Q: What does ML-r2SCAN with HSE06 band edges give for Sc3In/AlP(110) (remark: this method failed a lab check)?
A: The electron barrier height is 0.39 eV.

Q: What does ML-r2SCAN+rVV10 give for C2/m SrBi2O4(100) on P4/mmm K2PdCl4(201) (remark: this method failed a lab check)?
A: The W_sep is 0.19 J m⁻².